# Learned estimates of DFT results for known or invented materials (not first-principles results)

formula & symmetry & functional & N(E$_F$) [per eV per atom] \\
\hline
hexagonal Sr$_2$Mn$_6$As$_3$ & P$\bar{6}$2m & ML-DFT (r2SCAN) & 0.357 \\
Ir3CuBe4 & Im-3m & ML-DFT (r2SCAN) & 0.347 \\
Ba2Mg15Al2 & R-3m & ML-DFT (r2SCAN) & 0.323 \\
W7Fe12Ga6 & R-3m & ML-DFT (r2SCAN) & 0.481 \\